# Machine-learning estimates

Crystal & Space group & Method & Static relative permittivity \\
\hline
CsGdInI5 & P-31m & ML-r2SCAN and r2SCAN+rVV10 & 8.8 \\
K6Lu3P5S8O12 & Cmm2 & ML-r2SCAN and r2SCAN+rVV10 & 7.2 \\
KZnAs & P63/mmc & ML-r2SCAN & 12.2 \\
Li3Co3Nb6O16 & P21 & ML-r2SCAN+U, with HSE06's ε∞ & 17.8 \\
V2Ag3PO9 & Cm & ML-r2SCAN & 14.0 \\
CsCeZnTe3 & Cmcm & ML-r2SCAN and r2SCAN+rVV10 & 10.7 \\
AgNiSbS3 & P212121 & ML-r2SCAN+U and HSE06 & 14.5 \\
Hf2Ni2AlBi & I-42d & ML-r2SCAN & 25.5 \\
K2SnP2 & Ibam & ML-r2SCAN and r2SCAN+rVV10 & 10.3 \\
Na4Lu4Ti7GeO24 & Pmc21 & ML-r2SCAN & 53.2 \\
BaB2O2(OH)4 & C2/c & ML-r2SCAN & 8.0 \\
Tl3WF6 & C2/m & ML-r2SCAN+U and HSE06 & 16.6 \\